Estimates, from a fitted model

# ML-estimated work function [electron volts]; ML-estimated Young's modulus [GPa]; ML-estimated mean atomic volume [Å³ per atom]
La0.42Mn0.58B6 (#221): 3.78, 409, 8.68
Co2GeS4: 5.36, 110, 16.78
La1.85Y0.15C2.566: 2.46, 103, 18.37
H3Si: 4.82, 11.2, 13.81
Bi0.97As0.03TeBr: 5.36, 27.9, 34.0
B3.68Al0.32C: 4.97, 413, 7.95
La2PCl3: 3.92, 56, 27.2
Fe2.98O3.98N0.02 (#227): 4.92, 154, 10.38